Neural-network predictions (not simulated directly)

1. VRu$_{7}$ (space group P4/mmm, #123): ML-r²SCAN interband ε2 (3 eV) 27.5
2. Y$_{2}$RhAgIn$_{4}$ (space group Amm2, #38): ML-r²SCAN interband ε2 (1.5 eV) 25.3